Approximate values: calculated results with some random noise added.

In this work, the bulk-to-site segregation energy for P in a void of the film (site 2, with 1 Ti and 4 Si as neighbours) at a contact of amorphous Ti0.50Si0.50 on Si, sample 1 at the approximate r2SCAN (VASP, relaxed) level is -0.35 eV.
For Sb for Si in plane 3 (site 3, with 4 Si as neighbours) at a contact of amorphous Ni0.50Si0.50 on Si, sample 4, we find the approximate r2SCAN (VASP, unrelaxed) bulk-to-site segregation energy to be -0.60 eV.
Approximate HSE06 with spin–orbit coupling predicts the bulk-to-site segregation energy for the boron dopant replacing silicon at site 2 of atomic plane 4 (coordinated by 4 Si) at the interface between silicon and amorphous Ti0.50Si0.50, sample 20 to be about -0.41 eV.
Checked the approximate r2SCAN (VASP, relaxed, force limit: 0.01) bulk-to-site segregation energy for sample 9 of the contact of amorphous Ti0.50(Si,Ge)0.50 on Si0.5Ge0.5 with Ge replaced by Al at plane 5, site 3 (3 Ge and 1 Si neighbours) and got -0.29 eV.
For B for Si in the film (site 8, with 7 Ti and 3 Si as neighbours) at a contact of amorphous Ti0.50Si0.50 on Si, sample 17, we find the approximate r2SCAN (VASP, relaxed) bulk-to-site segregation energy to be about -1.09 eV.
With exchange and correlation described by approximate HSE06 with spin–orbit coupling, the bulk-to-site segregation energy for Se for Ge in plane 3 (site 5, with 2 Ge and 2 Si as neighbours) at a contact of amorphous Ti0.50(Si,Ge)0.50 on Si0.5Ge0.5, wide sample 7 is about -1.90 eV.
The table lists the approximate r2SCAN (VASP, relaxed) bulk-to-site segregation energy for Se in a void of the film (site 1, with 4 Ti and 6 Si as neighbours) at a contact of amorphous Ti0.50Si0.50 on Si, wide sample 1 as -0.62 eV.
What does approximate HSE06 (Ansatz, unrelaxed, k points: 2) give for the bulk-to-site segregation energy of the P-on-Si substitution with 2 Ti, 1 Ge and 3 Si neighbours at the a-Ti0.50(Si,Ge)0.50-on-Si0.5Ge0.5 contact (layer 1, site 1, sample 4)? -0.7 eV.
When the As-on-Si substitution with 1 Ti, 1 Ge and 2 Si neighbours at the a-Ti0.50(Si,Ge)0.50-on-Si0.5Ge0.5 contact (layer 1, site 1, sample 3) is treated with approximate HSE06 with spin–orbit coupling, the bulk-to-site segregation energy is about -1.5 eV.
The table lists the approximate r2SCAN (VASP, relaxed) bulk-to-site segregation energy for B in a void of the film (site 1, with 2 Pt as neighbours) at a contact of amorphous Pt0.50Si0.50 on Si, sample 3 as about 0.41 eV.
The bulk-to-site segregation energy for S_Si at the a-Ti0.50(Si,Ge)0.50/Si0.5Ge0.5 interface (wide sample 6, layer 4, site 3, nearest neighbors: 2 Ge, 2 Si), according to approximate HSE06 with spin–orbit coupling, is -0.78 eV.
With exchange and correlation described by approximate r2SCAN (Ansatz, on VASP's structure, spin orbit: False), the bulk-to-site segregation energy for Sn for Si in plane 1 (site 2, with 2 Ti and 2 Si as neighbours) at a contact of amorphous Ti0.50Si0.50 on Si, sample 10 is about -0.81 eV.
